Surrogate-model predictions

{"compound": "GST(0001) on a CaGe2O5(10-1) substrate", "method": "surrogate r²SCAN+rVV10", "ideal work of separation (W_sep) [J/m2]": 0.4}